Calculated results with some random noise added

With approximate HSE, we obtain for F on O's site next to a vacancy of O in HfSiO4 in I41/amd a transition level (+1/-1) above E$_v$ of 6.26 eV.

With approximate HSE, we obtain for N on O's site next to Sc on Hf's site in monoclinic HfO2 in P21/c an E$_b$ (isolated defects minus complex) for neutral defects of 2.32 eV.

With approximate HSE, we obtain for an aluminum atom occupying a germanium lattice site paired with a silicon atom occupying a germanium lattice site (AlGe–SiGe) in alpha-quartz germania in P3$_1$21, no. 152 an E$_b$ (isolated defects minus complex) for Al$_\text{Ge}^{+1}$ + Si$_\text{Ge}^{0}$ -> (Al$_\text{Ge}$–Si$_\text{Ge}$)$^{+1}$ of -0.02 eV.

Calculations on migration of the Cu$_\text{Zn}$–V$_\text{Zn}$ pair in zinc(II) selenide (2- charge state, unpaired electrons: 1) with approximate HSE yield a migration barrier in all three dimensions of 1.38 eV.

With approximate HSE, we obtain for nitrogen on a lattice site paired with tin on a lattice site (NGe–SnGe) in germanium an E$_b$ (isolated defects minus complex) for neutral defects of 0.36 eV.

With approximate r²SCAN, we obtain for migration of the Cl$_\text{S}$–V$_\text{S}$ pair in bulk 2H-tungsten disulphide in P6$_3$/mmc, no. 194 (1+ charge state) (remark: At the highest saddle the closed shell isn't the lowest electronic state) an E$_m$ (along [1 0 0] and possibly other directions) of 3.52 eV.

Calculations on a sodium atom occupying a calcium lattice site paired with an oxygen atom occupying a fluorine lattice site (NaCa–OF) in cubic calcium fluoride with approximate HSE (remark: the host may rearrange around O_F(+2)) yield an E$_b$ (isolated defects minus complex) for Na$_\text{Ca}^{0}$ + O$_\text{F}^{+2}$ -> (Na$_\text{Ca}$–O$_\text{F}$)$^{+2}$ of 1.25 eV.

With approximate HSE, we obtain for an oxygen–zinc divacancy (VO–VZn) in IGZO in P2/m, no. 10 (alloy in an ordered configuration) an E$_b$ (isolated defects minus complex) for Fermi energy at the conduction band edge of 1 eV.

With approximate HSE, we obtain for an aluminum atom occupying a lanthanum lattice site paired with an yttrium atom occupying a lanthanum lattice site (AlLa–YLa) in hexagonal lanthana an acceptor level (0/-1) above E$_v$ of 5.2 eV.

Calculations on an indium-site vacancy (VIn) in indium(III) phosphide with approximate HSE (remark: v_In can rearrange into a lower defect) yield a triple acceptor level (-2/-3) above E$_v$ of 1.27 eV.

With approximate HSE, we obtain for a boron atom occupying a carbon lattice site paired with a carbon self-interstitial (B$_\text{C}$–C$_\text{i}$) in 4H-silicon carbide an E$_b$ (isolated defects minus complex) for B$_\text{C}^{-1}$ + C$_\text{i}^{0}$ -> (B$_\text{C}$–C$_\text{i}$)$^{-1}$ of 0.52 eV.

Calculations on a fluorine atom occupying an oxygen lattice site paired with a lithium atom occupying a beryllium lattice site (FO–LiBe) in wurtzite beryllia with approximate HSE yield a donor level (+1/0) above E$_v$ of -0.01 eV.

Calculations on Ga on Hf's site next to Sr on Hf's site in HfZrO4 in Pc (an ordered alloy) with approximate HSE (remark: some electrons of Ga_Hf(-3) may be the host's own; the host may rearrange around Ga_Hf(-3)) yield an E$_b$ (isolated defects minus complex) for Fermi energy at the conduction band edge of -0.62 eV.

Calculations on a calcium atom occupying a gallium lattice site paired with an iron atom occupying a gallium lattice site (CaGa–FeGa) in beta-gallium(III) oxide with approximate HSE yield an E$_b$ (isolated defects minus complex) for neutral defects of 0.94 eV.

Calculations on a gallium atom occupying a tin lattice site paired with an antimony atom occupying a tin lattice site (GaSn–SbSn) in rutile stannic oxide with approximate HSE yield an E$_b$ (isolated defects minus complex) for Ga$_\text{Sn}^{-1}$ + Sb$_\text{Sn}^{+1}$ -> (Ga$_\text{Sn}$–Sb$_\text{Sn}$)$^{0}$ of 0.18 eV.

Calculations on a germanium atom occupying an aluminum lattice site paired with a lithium atom occupying an aluminum lattice site (GeAl–LiAl) in aluminum nitride with approximate HSE (remark: at or just beyond a band edge in HSE06) yield a transition level (-1/-3) below E$_c$ of -0.22 eV.